Surrogate-model predictions for real and hypothetical materials (not first-principles results)

Q: What does ML-r²SCAN give for Ga3Co4 (Immm)?
A: The B/G is 2.0.

Q: What does ML-GW (G₀W₀@r²SCAN) give for tetragonal MgCdSi2P4 (I-4)?
A: The estimated minimum direct energy gap is 2.3 eV.

Q: What does ML-r²SCAN give for tetragonal CuAuGa2S4 (I-4)?
A: The effective mass of conduction electrons within the a–b plane is 0.13 m₀.

Task: estimate the ML-r²SCAN with HSE06 band edges result for Te_O in tetragonal CaSb2O4 (P4_2/mbc) (remark: further charges may be stable).
Answer: transition level ε(0/-) measured down from the CBM 0.5 eV

Task: estimate the ML-r²SCAN result for tetragonal Ta5Pt4Mn (P4/mmm).
Answer: universal elastic anisotropy index 1.1

Q: What does ML-r²SCAN give for Sr2Bi2O2Se3 (C2/m)?
A: The hole polaron binding energy is 38 meV.

Q: What does ML-r²SCAN give for monoclinic Gd2CuGe2O8 (Cm)?
A: The mean atomic volume is 13 Å^3/atom.

Task: estimate the ML-r²SCAN result for tetragonal Ni5VAu2 (P-4m2).
Answer: Debye temperature θ_D 336 K

Q: What does ML-r²SCAN give for tetragonal ScFeCoGe2 (I-4m2)?
A: The visible transmittance T_vis at a film thickness of 10 nm is 30 %.

Q: What does ML-r²SCAN give for La3YSc2Mn18 (P31m)?
A: The maximum plasma energy ħω_p is 1.2 eV.

Task: estimate the ML-r²SCAN result for tetragonal PrFe2O2 (I4/mmm).
Answer: elastic constant C12 106 GPa

Q: What does ML-r²SCAN+rVV10 give for tetragonal Ba2HfTe2S2 (I4/mmm)?
A: The vibrational Helmholtz energy A_vib at 200 K is -11 meV/atom.

Q: What does ML-r²SCAN+U give for monoclinic Be2AcO4 (P2_1/c) (temperature: 300 K)?
A: The percent of heat-carrying phonon scattering due to four-phonon processes is 7.

Q: What does ML-r²SCAN give for trigonal HfCd4Ag2Te3Se4 (P3m1)?
A: The bandgap calculated with spin–orbit coupling (SOC) is 0.4 eV.

Task: estimate the ML-r²SCAN result for Ag4Au3Ga (Immm).
Answer: imaginary part of the interband dielectric function at 1.5 eV 12

Q: What does ML-r²SCAN+rVV10 give for hexagonal Zr3Zn (P6_3/mmc)?
A: The electronic density of states at the Fermi level N(E_F) is 0.8 per eV per atom.

Q: What does ML-r²SCAN+rVV10 give for tetragonal Cu2MgBaTe4 (I-42m) (temperature: 300 K)?
A: The phonon frequency below which 90% of the heat is carried is 78 1/cm.

Task: estimate the ML-r²SCAN+rVV10 shifted to the HSE06 gap result for triclinic C14H18I2N2Pd (P-1).
Answer: threshold energy for direct absorption of 10 per micrometer 4.1 eV

Task: estimate the ML-r²SCAN result for triclinic Ca6Al2Zn3Sb3N4 (P-1).
Answer: elastic constant C11 122 GPa

Q: What does ML-r²SCAN+U give for monoclinic C14H11NO3 (P2_1)?
A: The minimum lattice thermal conductivity is 0.9 W/(m K).

Task: estimate the ML-r²SCAN result for orthorhombic Ba2Au2Ga (Immm).
Answer: B 40 GPa

Q: What does ML-r²SCAN give for orthorhombic Zr2SrSi (Amm2)?
A: The position of the reflectivity dip is 466 nm.

Q: What does ML-r²SCAN give for tetragonal Y2Ir9Ga (P4/mmm)?
A: The minimum plasma energy ħω_p is 3.3 eV.

Q: What does ML-r²SCAN give for tetragonal SnPd2ZnGa (I-4m2)?
A: The optical reflectivity R at 650 nm is 66 %.

Task: estimate the ML-r²SCAN result for hexagonal Sr4Ni3F14 (P-62m).
Answer: ε_ion 7

Q: What does ML-r²SCAN+rVV10 give for tetragonal Y10Na4O3 (I4/mmm)?
A: The absorption cross section per particle volume (C_abs/V) for a small sphere immersed in water, 700 to 1350 nm is 8.1 μm²/μm³.

Q: What does ML-r²SCAN+rVV10 give for orthorhombic Ba2CuS3 (Immm)?
A: The optical reflectivity R at 633 nm is 17 %.

Q: What does ML-r²SCAN give for orthorhombic Pd3CrB (Amm2)?
A: The imaginary part of the interband dielectric function at 0.5 eV is 59.

Task: estimate the ML-r²SCAN result for ErCuSi (P63mc).
Answer: visible transmittance T_vis at a film thickness of 10 nm 23 %

Task: estimate the ML-r²SCAN result for rhombohedral CrFe9Co2AuN4 (R-3m).
Answer: bulk resistivity × electron mean free path 22 ×10⁻¹⁶ Ω m²

Q: What does ML-r²SCAN+U shifted to the HSE06 gap give for triclinic Ca3V2S7 (P1)?
A: The refractive index at 589 nm is 2.8.

Task: estimate the ML-r²SCAN result for ErBiSe (Pnma).
Answer: Poisson ratio 0.27